Estimates, from a fitted model

compound | ML-estimated bulk modulus [GPa]
DyGd6In3S15: 80
ZrI1.6F0.4: 29.5
NaOs2.8Fe1.2Sb12: 101
FeSe0.5S0.5: 40.6
O6PdTi2: 201
Ge2S6Ta (Amm2): 24.6
ordered Sr3Sb1.8P0.2: 35.3
HFeSi2O6: 76